Estimates for ideal, clean interfaces

* hexagonal Mg(0001) on a rhombohedral MoB$_2$(01$\bar{1}$2) substrate: ML-predicted r²SCAN+rVV10 separation work 2.7 J/m^2
* trigonal NiTe$_2$(0001) on a hexagonal MoN(10$\bar{1}$1) substrate: ML-predicted r²SCAN+rVV10 separation work 1.6 J/m^2
* fcc Au(111) on a cubic AuZn(111) substrate: ML-predicted r²SCAN+rVV10 separation work 2.2 J/m^2
* cubic ScAl$_3$(100) on a cubic CsPbBr$_3$(100) substrate: ML-predicted r²SCAN+rVV10 (remark: this method failed a lab check: work of separation) separation work 1.1 J/m^2
* I41/a BaMoO4(001) on Cmc21 Bi2SiO5(100): ML-predicted r²SCAN+rVV10 separation work 0.9 J/m^2
* cubic ScAl$_3$(110) on a trigonal Ta$_2$C(0001) substrate: ML-predicted r²SCAN+rVV10 separation work 3.7 J/m^2
* hexagonal Ru$_2$B$_3$(10$\bar{1}$0) on a hexagonal AgCoO$_2$(10$\bar{1}$0) substrate: ML-predicted r²SCAN+rVV10 (remark: this method failed a lab check: work of separation) separation work 3.2 J/m^2
* Cu3Au-type PaIr$_3$(110) on a monoclinic TaSe$_3$(001) substrate: ML-predicted r²SCAN+rVV10 separation work 2.3 J/m^2
* Pnma SrH2(011) on P63/mmc MnTe(10-10): ML-predicted r²SCAN+rVV10 separation work 1.1 J/m^2
* CuPd(110) on HfSi(111) (FeB structure): ML-predicted r²SCAN+rVV10 (remark: this method has passed no lab check, and failed one on pairs that react) ideal work of separation (W$_{sep}$) 3.6 J/m^2
* fcc Co(111) on a hexagonal NaO(10$\bar{1}$0) substrate: ML-predicted r²SCAN+rVV10 (remark: this method failed a lab check: work of separation) separation work 2.8 J/m^2
* cubic La(111) on a monoclinic Cu$_2$SiS$_3$(010) substrate: ML-predicted r²SCAN+rVV10 (remark: this method failed a lab check: work of separation) separation work 2.3 J/m^2
* cubic Sc$_3$InN(110) on a tetragonal CuAlSe$_2$(110) substrate: ML-predicted r²SCAN+rVV10 (remark: this method failed a lab check: work of separation) separation work 1.8 J/m^2
* cubic LaPb$_3$(111) on an orthorhombic SrGa$_2$Te$_4$(110) substrate: ML-predicted r²SCAN+rVV10 (remark: this method failed a lab check: work of separation) separation work 0.8 J/m^2
* Pt(001) on a TiO$_2$(110) (brookite structure) substrate: ML-predicted r²SCAN+rVV10 (remark: this method failed a lab check: a work of adhesion's change between two substrates) ideal work of separation (W$_{sep}$) 1.1 J/m^2
* film of TiRe(110) (Pm-3m) on RbLaS2(10-11) (R-3m): ML-predicted r²SCAN+rVV10 (remark: this method failed a lab check: work of separation) separation work 1.6 J/m^2
* orthorhombic Ca$_3$GeO(121) on an orthorhombic Ca$_3$SiO(100) substrate: ML-predicted r²SCAN+rVV10 separation work 2.1 J/m^2
* fcc Al(100) on a fcc Pt(110) substrate: ML-predicted r²SCAN+rVV10 separation work 5.4 J/m^2
* orthorhombic Pd$_2$B(010) on a L10 MnPt(110) substrate: ML-predicted r²SCAN+rVV10 separation work 3 J/m^2
* Ce(001) on a Si$_3$N$_4$(10$\bar{1}$0) (β-silicon nitride structure) substrate: ML-predicted r²SCAN+rVV10 (remark: this method failed its lab check) ideal work of separation (W$_{sep}$) 2.6 J/m^2
* B2 YAg(100) on a rhombohedral Pt$_2$Te$_3$(0001) substrate: ML-predicted r²SCAN+rVV10 separation work 2.2 J/m^2
* Pm-3m MgAg(111) on I41/amd YSi2(001): ML-predicted r²SCAN+rVV10 separation work 2 J/m^2
* cubic LuRh$_2$(110) on a hexagonal MnBi(10$\bar{1}$0) substrate: ML-predicted r²SCAN+rVV10 separation work 2.6 J/m^2
* film of potassium hexachloroplatinate (100) (Fm-3m) on mercuric iodide (001) (P42/nmc): ML-predicted r²SCAN+rVV10 separation work 0.1 J/m^2